Estimates, from a fitted model

# ML-estimated band gap [eV]; ML-estimated polycrystalline bulk modulus [GPa]; ML-estimated Young's modulus [GPa]; ML-estimated thermal conductivity [W/(m K)]
SnAlFeO4 [Pnma] 2.2, 129, 160, 3.1
B(ClO3)3 7.0, 14.4, 22, 2.6
Al0.1In1.9Ga3N5 2.2, 164, 210, 22
ZnCo2Se4 0.61, 88, 100, 3.1
EuGa1.4Cr0.6Se4 1.7, 39.3, 52, 0.9
Li0.2CdAs0.05P1.95 [I4122] 1.6, 54, 68, 2.2
Rb0.6Li1.4In2SiS6 3.5, 28.5, 41, 1.4
Zn0.12Mg0.88Se [P63mc] 3.9, 54, 51, 3.4